Properties predicted by machine learning (not simulated directly).

Q: What does ML-DFT-r2SCAN give for monoclinic Ca5Al9Ga5P18 [C2/m] (for T = 300 K)?
A: The lattice thermal conductivity is 3.7 W m⁻¹ K⁻¹.

Q: What does ML-DFT-HSE06 give for triclinic Si6H20N2O9Bi [P-1]?
A: The estimated electronic band gap Eg with SOC included is 4.81 eV.

Task: estimate the ML-DFT-r2SCAN result for monoclinic barium selenite [Cc].
Answer: second-order elastic constant C33 73 GPa

Task: estimate the ML-DFT-r2SCAN result for hexagonal Sr2NiZn2Bi3 [P63/mmc].
Answer: second-order elastic constant C11 83 GPa

Q: What does ML-DFT-r2SCAN give for orthorhombic Hf2RhPt [Pmc21] (remark: probably metallic, and in good metals electrons carry most of the heat)?
A: The minimum lattice thermal conductivity κ_min is 0.623 W m⁻¹ K⁻¹.

Q: What does ML-r²SCAN+U shifted to the HSE06 gap give for orthorhombic barium cuprate [Cmcm]?
A: The n(589 nm) is 2.20.

Task: estimate the ML-r²SCAN+rVV10 result for the monoclinic Sr3Si2Sb4 (110) surface [C2/c].
Answer: estimated energy gap at the surface 0.67 eV

Q: What does ML-r²SCAN+U shifted to the HSE06 gap give for rhombohedral YNi2TaO6 [R3]?
A: The direct absorption edge (α = 10 μm⁻¹) is 5.02 eV.

Task: estimate the ML-DFT-r2SCAN result for tetragonal MgFeCoSn2 [I-4m2].
Answer: minimum plasma frequency 1.94 eV

Task: estimate the ML-r²SCAN+U shifted to the HSE06 gap result for orthorhombic CTaO4 [Cmmm].
Answer: ideal solar cell efficiency η (thickness L = 0.5 μm, direct absorption) 0.9 %

Q: What does ML-r²SCAN+SOC give for monoclinic LiFeSi5O12 [P2/c]?
A: The SOC-corrected r2SCAN band gap is 2.65 eV.

Q: What does ML-DFT-r2SCAN give for monoclinic Sc2SnSi [P21/c]?
A: The ρ × λ (best axis) is 13.4 ×10⁻¹⁶ Ω m².

Task: estimate the ML-DFT-r2SCAN result for Sc18Bi3Os2N [P-42m].
Answer: σ_abs/V for a small spherical nanoparticle in water at λ = 400–700 nm 14.7 μm²/μm³

Task: estimate the ML-r²SCAN with HSE06 band edges result for a C_N center in monoclinic GaAl3N4 [Pm] (optimal growth conditions for forming the defect) (remark: further charges may be stable).
Answer: E_f(q = -1, EF = E_VBM) 5.13 eV

Q: What does ML-r²SCAN shifted to the HSE06 gap give for Na3Sc2InO6 [C2/m]?
A: The direct absorption edge (α = 1 μm⁻¹) is 5.50 eV.

Task: estimate the ML-r²SCAN+rVV10 result for Ag(001) on Ga2O3(100) (β-gallia structure) (remark: this method failed a lab check).
Answer: work of adhesion (capped at twice the metal surface energy) 0.71 J/m²

Task: estimate the ML-HSE06+SOC result for Si0.03125Ge0.96875/GaAs0.125P0.625Sb0.25 on GaAs(001).
Answer: estimated Eg(Si0.03125Ge0.96875) 0.74 eV

Task: estimate the ML-DFT-r2SCAN result for hexagonal LuNiGe [P-62m].
Answer: magnitude of the spin polarisation P at the Fermi energy 2.8 %

Task: estimate the ML-DFT-r2SCAN result for cubic Zn2Sn3O8 [P4332] (for T = 300 K).
Answer: percentage contribution of tunneling to thermal conductivity 3.1

Q: What does ML-DFT-r2SCAN give for orthorhombic Sr6PdCu2 [Pnnm]?
A: The density of states at the Fermi energy including spin-orbit interaction is 0.531 per eV per atom.

Task: estimate the ML-DFT-r2SCAN result for PrCuPb [P63mc].
Answer: average interband ε₂ between 800 and 2500 nm 19.5

Q: What does ML-r²SCAN+U give for monoclinic Si2MoO6 [C2/c]?
A: The energy offset ΔE to the next same-spin valence band is 0.021 eV.

Task: estimate the ML-r²SCAN+rVV10 and r²SCAN result for monoclinic HgBe2Se3 [Cc].
Answer: largest effective transverse piezoelectric coefficient of a clamped film 0.203 C/m²

Q: What does ML-r²SCAN+rVV10 shifted to the HSE06 gap give for cubic Mn12H18RuBrCl5 [F-43m]?
A: The direct absorption edge (α = 1 μm⁻¹) is 3.32 eV.